AsCd₂S₂Y in Imm2, No. 44, (010) surface plane by ML-r2SCAN meta-GGA => ionization energy 5.22 eV
Au₅LaS₄ in P1̄, No. 2, (001) surface plane by ML-r2SCAN meta-GGA => ionization energy 5.72 eV
As₄Ga₃HgInS in R3m, No. 160, (112̄0) surface plane by ML-r²SCAN+rVV10 => ionization energy 5.35 eV
CsN₄ReTi in R3̄m, No. 166, (101̄1) surface plane by ML-r²SCAN+rVV10 => ionization energy 4.21 eV
AlAsO₂S in P2₁/c, No. 14, (010) surface plane by ML-r²SCAN+D4 => ionization energy 6.26 eV
Ca₄N₄Sn in P1̄, No. 2, (011̄) surface plane by ML-r²SCAN+U => ionization energy 3.17 eV
B₂CaO₆Si in R3̄, No. 148, (101̄4) surface plane by ML-r2SCAN meta-GGA => ionization energy 6.99 eV
Bi2SeO2 in Pnma, (100) surface by ML-r2SCAN meta-GGA => ionization energy 5.08 eV
CsH₄In in Pnma, No. 62, (100) surface plane by ML-r²SCAN+rVV10 => ionization energy 6.14 eV
Cs₂O₃RbTl in C2/m, No. 12, (120) surface plane by ML-r2SCAN meta-GGA => ionization energy 2.98 eV
DyScSe₃ in Pnma, No. 62, (121) surface plane by ML-r2SCAN meta-GGA (remark: 4f levels left out) => ionization energy 5.89 eV
LiB3C3N2 in Pnma, (001) surface by ML-r2SCAN meta-GGA => ionization energy 3.02 eV
SiTe₂ in R3, No. 146, (112̄0) surface plane by ML-r²SCAN+rVV10 => ionization energy 5.33 eV
Sc₂SnTe₄ in C2/m, No. 12, (100) surface plane by ML-r2SCAN meta-GGA => ionization energy 4.55 eV
AgBiGe2Se4 in C2, (31-1) surface by ML-r2SCAN meta-GGA => ionization energy 4.90 eV
As₃O₁₂TaTi in R3̄, No. 148, (101̄7) surface plane by ML-r2SCAN meta-GGA => ionization energy 8.09 eV
GdKS₈Sc₄ in Pmn2₁, No. 31, (010) surface plane by ML-r2SCAN meta-GGA => ionization energy 4.95 eV
BaMoO₈P₂ in P1̄, No. 2, (001) surface plane by ML-r2SCAN meta-GGA => ionization energy 5.52 eV
F₄FeNbO₂ in P2₁/c, No. 14, (100) surface plane by ML-r²SCAN+U => ionization energy 9.15 eV
AlCs₂F₆In in Fm3̄m, No. 225, (111) surface plane by ML-r²SCAN+rVV10 => ionization energy 5.06 eV
SSnTe in P2₁/c, No. 14, (100) surface plane by ML-r²SCAN+rVV10 => ionization energy 5.71 eV
SrF2 in Fm-3m, (111) surface by ML-r²SCAN+rVV10 => ionization energy 8.19 eV
La2(CN2)3 in C2/m, (100) surface by ML-r2SCAN meta-GGA => ionization energy 5.40 eV
AgIn₃S₂Sb₂ in P4̄m2, No. 115, (112) surface plane by ML-r²SCAN+rVV10 => ionization energy 5.15 eV